amorphous indium silicon boron oxide (In0.41Si0.4B0.19O1.7) / ML-r²SCAN (remark: a learned potential made the glass) / static dielectric constant 8.2
Sr9Pt6W2O26 (I4/mmm, No. 139), (001) surface / ML-r²SCAN / surface energy 1.01 J/m2
Ni2Ga2Sn (P-3m1) / ML-r²SCAN / plasma frequency 5.36 eV
Pn-3m Cu2O(111) on Ia-3 In2O3(100) / ML-r2SCAN+rVV10 with HSE06 band edges / valence offset (film less substrate) 1.97 eV
C13H18ClNO (P-1, No. 2), substitutional lanthanum impurity at the carbon site / ML-DD-RSH-CAM (remark: further charges may be stable) / transition level above valence band (+1/0) 3.63 eV
Pb2OSe (P4, No. 75) / ML-r2SCAN and HSE06 / electronic permittivity 8.9
amorphous Ga6Al3Se81Te10 / ML-r2SCAN+D3 (remark: a learned potential made the glass) / formation energy -0.05 eV/atom
DyGaW2O8 (P-1, No. 2) / ML-r²SCAN / mean electron effective mass 3.6 m_e
a-Si33.8Al2.2O50.6N13.5 / ML-r2SCAN+rVV10 (remark: a learned potential made the glass) / formation energy -2.49 eV/atom
P63/mmc Ti3SiC2(0001) on R-3m Sb2Te3(0001) / ML-r2SCAN+rVV10 (remark: this method failed a lab check) / work of separation 2.52 J/m²
crystalline Zr3WC4/a-ZrO2 / ML-r²SCAN (remark: a learned potential made the glass) / unrelaxed work of separation 2.01 J/m²
monolayer SnS2 contacted by TaN(100) / ML-r2SCAN+rVV10 / unrelaxed work of separation 4.62 J/m²